Wherever a method is named below, the value is a machine-learned estimate of what it would give, not a calculation or measurement. Some random noise has been added.

Question: For the nickel adatom adjacent to the bromine-on-S substitution in 1L MoS2 (remark: all defects neutral), what is the defect-pair binding energy in ML-estimated HSE? Answer: 0.6 eV.
The ML-estimated HSE pair binding energy (energy of the isolated neutral defects minus that of the neutral pair) for the nearest-neighbour configuration of the W_Te substitutional defect and hafnium occupying one Te site in 1L MoTe2 is 0.8 eV.
[ML-estimated HSE] The pair binding energy (energy cost of separating the pair) for neutral defects for substitutional tungsten next to substitutional hydrogen in C (Fd-3m, cubic) is 7.29 eV.
Going by ML-estimated HSE, the association energy (positive = bound) for neutral defects for the W–O complex (W_i–O_i) in gallium arsenide (GaAs) should be 1.1 eV.
In the case of the B_W–Hf_W center in 2H-tungsten diselenide (#194), the binding energy Eb (positive if bound) for neutral defects from ML-estimated HSE is 0.3 eV.
Checked the ML-estimated HSE binding energy E_b for neutral pair from neutral constituents (positive if bound) for the vacancy–Sb complex (Va(O)–Sb(O)) in C-type scandium oxide and got about 2.93 eV.
With exchange and correlation described by ML-estimated HSE, the association energy (isolated defects minus complex) for neutral defects for the Ag_i-Ni_i complex in zinc-blende cadmium(II) telluride is about 0.7 eV.
ML-estimated HSE predicts the pair binding energy (> 0 is attractive) for neutral pair from neutral constituents for an antimony–zirconium defect pair (Sb_O–Zr_i) in corundum (aluminum oxide) to be 5.9 eV.
ML-estimated HSE | a Pt interstitial paired with a Bi-for-P substitution in zincblende GaP (F4̄3m) | binding energy (positive if they attract) (between neutral defects) | 0.2 eV
Note on an interstitial Ta atom next to an interstitial C atom in CdTe: pairing energy for neutral pair from neutral constituents (> 0 is attractive) with ML-estimated HSE is about 4.10 eV.
Within the ML-estimated HSE approximation, the binding energy (positive if they attract) (between neutral defects) for a pair made of a missing Si atom and Si-site Bi in zircon-type hafnium silicate takes the value 5.79 eV.
The complex binding energy (isolated defects minus complex) for neutral defects that ML-estimated HSE assigns to the platinum–carbon complex (Pt_i–C_S) in 2H-MoS2 is about 2.36 eV.
In the case of a sulfur–sodium defect pair (S_O–Na_i) in hexagonal La2O3 (P-3m1, No. 164), the complex binding energy (neutral defects, positive means attraction) from ML-estimated HSE is 0.56 eV.
The entry for Y(Si)–Bi(Si) in zircon-type hafnium orthosilicate records the ML-estimated HSE binding energy Eb (neutral pair from neutral constituents, > 0 is attractive) as 5.8 eV.
ML-estimated HSE predicts the binding energy of the complex (neutral pair from neutral constituents, positive if bound) for carbon substituting for oxygen next to vanadium substituting for titanium in anatase titanium dioxide (I4_1/amd) to be 3.02 eV.
ML-estimated HSE complex binding energy (positive = bound) for neutral defects for the fluorine-scandium pair (F<sub>As</sub>–Sc<sub>i</sub>) in zinc-blende aluminum arsenide: 1.1 eV.
Within the ML-estimated HSE approximation, the defect-defect binding energy for a single fluorine adatom paired with substitutional tin on the W site at nearest-neighbour distance in 1L WS2 (remark: all defects neutral) takes the value 1.0 eV.
